Estimated by a model fitted to DFT

| compound | symmetry | system | theory | result |
|---|---|---|---|---|
| 4H-SiC | P63mc | Ge_Si-In_C pair | estimated HSE06 | binding energy at E_F = the conduction band's bottom -0.1 eV |
| HfO2 | Pca21 | nearest-neighbor pair of interstitial Mn and S on the O site | ML-HSE06 | binding energy associated with S_O(+2) + Mn_i(+3) → S_O–Mn_i(+5) -0.4 eV |